Learned estimates of DFT results for possibly hypothetical materials.

[ML-r²SCAN+rVV10] amorphous Si64K36 oxide (remark: a learned potential made the glass): formation energy = -2.82 eV/atom